Learned estimates of DFT results.

[ML-r2SCAN+rVV10] AgS2Y (P21/c, No. 14): CBM effective mass = 0.4 m₀
[ML-r2SCAN+rVV10 with HSE06 band edges] monolayer PtTe2 supported on NiSi2(111) (remark: this method failed a lab check): electron barrier height = 0.8 eV